Properties predicted by machine learning for real and hypothetical materials (not calculations)

| compound | method | remark | result |
|---|---|---|---|
| In0.3125Ga0.6875As0.75Sb0.25/In0.8125Al0.1875As on InAs0.9375Sb0.0625(110) | ML-HSE06+SOC | this method failed a lab check | conduction band offset of In0.8125Al0.1875As with respect to In0.3125Ga0.6875As0.75Sb0.25 0.1 eV |
| Al0.125Ga0.875As0.25P0.75/AlAs1−xSbx (x = 0.125) heterojunction, strained to In0.125Al0.875Sb (001) | ML-HSE06+SOC | this method failed a lab check | conduction band offset of AlAs0.875Sb0.125 with respect to Al0.125Ga0.875As0.25P0.75 0.4 eV |
| Si1−xSnx (x = 0.125)/AlP1−xSbx (x = 0.3125) heterojunction, strained to Si0.75Ge0.25 (001) | ML-HSE06+SOC | this method failed a lab check | conduction band offset of AlP0.6875Sb0.3125 with respect to Si0.875Sn0.125 0.1 eV |
| InxGa1−xAs (x = 0.75)/In0.25Al0.75As0.1875Sb0.8125 heterojunction, strained to InAs (110) | ML-HSE06+SOC | this method failed a lab check | conduction band offset of In0.25Al0.75As0.1875Sb0.8125 with respect to In0.75Ga0.25As 1.4 eV |
| GaAs0.1875Sb0.8125/Zn0.875Mg0.125Se on In0.25Al0.75As0.5Sb0.5(001) | ML-HSE06+SOC | this method failed a lab check | conduction band offset of Zn0.875Mg0.125Se with respect to GaAs0.1875Sb0.8125 0.0 eV |
| In0.625Al0.25Ga0.125P/In0.0625Al0.9375As0.5P0.5 heterojunction, strained to In0.25Ga0.75As (001) | ML-HSE06+SOC | this method failed a lab check | conduction band offset of In0.0625Al0.9375As0.5P0.5 with respect to In0.625Al0.25Ga0.125P -0.3 eV |
| AlP1−xSbx (x = 0.75)/AlAs1−xPx (x = 0.875) heterojunction, strained to GaAs (110) | ML-HSE06+SOC | this method failed a lab check | conduction band offset of AlAs0.125P0.875 with respect to AlP0.25Sb0.75 0.2 eV |
| Si0.3125Ge0.65625Sn0.03125/Ge on Ge(110) | ML-HSE06+SOC | this method failed a lab check | conduction band offset of Ge with respect to Si0.3125Ge0.65625Sn0.03125 0.0 eV |
| Al0.0625Ga0.9375N/In0.5Ga0.5N on GaN(0001) | ML-HSE06+SOC | this method failed a lab check | conduction band offset of In0.5Ga0.5N with respect to Al0.0625Ga0.9375N -1.1 eV |
| Si1−xGex (x = 0.875)/gallium phosphide heterojunction, strained to GaP (001) | ML-HSE06+SOC | this method failed a lab check | conduction band offset of GaP with respect to Si0.125Ge0.875 0.2 eV |
| In0.0625Al0.0625Ga0.875Sb/InxAl1−xAs (x = 0.6875) heterojunction, strained to GaSb (110) | ML-HSE06+SOC | this method failed a lab check | conduction band offset of In0.6875Al0.3125As with respect to In0.0625Al0.0625Ga0.875Sb -0.7 eV |
| In0.5625Al0.4375As0.5625P0.4375/In0.5Al0.125Ga0.375As on InP(001) | ML-HSE06+SOC | this method failed a lab check | conduction band offset of In0.5Al0.125Ga0.375As with respect to In0.5625Al0.4375As0.5625P0.4375 -0.5 eV |
| Si1−xGex (x = 0.5625)/Si1−xGex (x = 0.5) heterojunction, strained to Ge (110) | ML-HSE06+SOC | this method failed a lab check | conduction band offset of Si0.5Ge0.5 with respect to Si0.4375Ge0.5625 0.0 eV |
| InxAl1−xAs (x = 0.875)/indium phosphide heterojunction, strained to AlAs0.25Sb0.75 (001) | ML-HSE06+SOC | this method failed a lab check | conduction band offset of InP with respect to In0.875Al0.125As 0.3 eV |
| In0.5625Ga0.4375As0.125P0.875/InxGa1−xP (x = 0.875) heterojunction, strained to In0.375Ga0.625As (001) | ML-HSE06+SOC | this method failed a lab check | conduction band offset of In0.875Ga0.125P with respect to In0.5625Ga0.4375As0.125P0.875 -0.1 eV |
| In0.3125Al0.6875N/In0.0625Al0.9375N on In0.125Al0.875N(0001) | ML-HSE06+SOC | this method failed a lab check | conduction band offset of In0.0625Al0.9375N with respect to In0.3125Al0.6875N 1.3 eV |
| In0.6875Ga0.3125As/In0.875Al0.125As0.1875P0.8125 on InP(001) | ML-HSE06+SOC | this method failed a lab check | conduction band offset of In0.875Al0.125As0.1875P0.8125 with respect to In0.6875Ga0.3125As 0.5 eV |
| In0.4375Ga0.5625As0.5625P0.4375/In0.1875Al0.8125As0.4375P0.5625 on GaAs(001) | ML-HSE06+SOC | this method failed a lab check | conduction band offset of In0.1875Al0.8125As0.4375P0.5625 with respect to In0.4375Ga0.5625As0.5625P0.4375 0.1 eV |
| AlxGa1−xSb (x = 0.6875)/InxGa1−xAs (x = 0.9375) heterojunction, strained to InAs (110) | ML-HSE06+SOC | this method failed a lab check | conduction band offset of In0.9375Ga0.0625As with respect to Al0.6875Ga0.3125Sb -1.3 eV |
| AlxGa1−xN (x = 0.375)/InxAl1−xN (x = 0.125) heterojunction, strained to GaN (0001) | ML-HSE06+SOC | this method failed a lab check | conduction band offset of In0.125Al0.875N with respect to Al0.375Ga0.625N 0.2 eV |
| Zn0.75Cd0.25S0.8125Te0.1875/AlAs1−xSbx (x = 0.5) heterojunction, strained to InAs (001) | ML-HSE06+SOC | this method failed a lab check | conduction band offset of AlAs0.5Sb0.5 with respect to Zn0.75Cd0.25S0.8125Te0.1875 0.6 eV |
| AlxGa1−xAs (x = 0.3125)/AlxGa1−xAs (x = 0.625) heterojunction, strained to GaAs (001) | ML-HSE06+SOC | this method failed a lab check | conduction band offset of Al0.625Ga0.375As with respect to Al0.3125Ga0.6875As 0.1 eV |
| InxGa1−xAs (x = 0.375)/AlxGa1−xAs (x = 0.25) heterojunction, strained to GaAs (001) | ML-HSE06+SOC | this method failed a lab check | conduction band offset of Al0.25Ga0.75As with respect to In0.375Ga0.625As 0.5 eV |
| In0.0625Al0.5Ga0.4375As/GaSb on InP(001) | ML-HSE06+SOC | this method failed a lab check | conduction band offset of GaSb with respect to In0.0625Al0.5Ga0.4375As 0.2 eV |